Estimates, from a fitted model

Columns: ML-estimated volume per atom V₀ [Å³]; ML-estimated melting point [K]; ML-estimated bulk modulus [gigapascals]; ML-estimated total thermal conductivity [W/m·K]; ML-estimated formation enthalpy [eV atom⁻¹]
KC₁₀N₅ = 14.44 610 16.1 5.3 0.26
K₀.₉₆Cs₀.₀₄Cl (potassium cesium chloride) = 31.8 1010 17.8 4.36 -2.27
Sn₂₁H₁₄Br₁₆O₂₀ = 19.79 614 20.7 1.09 -1.11
LaLu2F9 = 12.89 1447 97 2.49 -4.39
K2SnHg0.85Cd0.15Se4 = 28.4 957 20.8 0.57 -0.84
RbNa₂(NH₂)₃ = 12.41 498 17.6 2.05 -0.33
Rb₂W₃SO₁₂ = 15.30 1016 47.7 1.46 -2.10
LiLaS₂ (lithium lanthanum sulfide) = 21.9 1717 54 1.84 -2.12
Rb4Ba3Ho3H19 = 16.80 1045 26.4 1.92 -0.54
H₂O₅Sb₂F₄ = 12.35 608 26.8 2.48 -1.63
HfZrMoC₃ (hafnium zirconium molybdenum carbide) = 11.83 3068 255 15.1 -0.78
BaTlPd (P-62m) = 27.6 1069 43.4 14.5 -0.58
VHg intermetallic = 16.83 1373 110 25.0 0.11
Sm₃PbO (samarium lead oxide) = 23.9 1923 78 2.66 -1.65
SmS₀.₈O₀.₂F = 16.59 1875 110 2.53 -3.42
Eu₀.₆Fe₀.₄AgS₂ (europium iron silver sulfide) = 21.3 1226 59 0.85 -0.98